{"compound": "film of Li on GaN (0001̄)", "method": "ML-r2SCAN meta-GGA", "interface energy E_int [J m⁻²]": 0.1}
{"compound": "film of IrGa on 4H-SiC (0001)", "method": "ML-r2SCAN meta-GGA", "interface energy E_int [J m⁻²]": 1.0}
{"compound": "film of ScRe₂ on In₂AsP (001)", "method": "ML-r2SCAN meta-GGA", "interface energy E_int [J m⁻²]": 0.0}
{"compound": "film of V₃Sn on GaP (110)", "method": "ML-r2SCAN meta-GGA", "interface energy E_int [J m⁻²]": 0.4}
{"compound": "film of ZrB₂ on CdZnTe₂ (110)", "method": "ML-r2SCAN meta-GGA", "interface energy E_int [J m⁻²]": 1.7}
{"compound": "VB2 on CdZnTe2(110)", "method": "ML-r2SCAN meta-GGA", "interface energy E_int [J m⁻²]": 1.7}
{"compound": "film of Pd on ZnO (0001)", "method": "ML-r2SCAN meta-GGA", "interface energy E_int [J m⁻²]": 1.3}
{"compound": "film of PdCoO₂ on BAs (001)", "method": "ML-r2SCAN meta-GGA", "interface energy E_int [J m⁻²]": -2.3}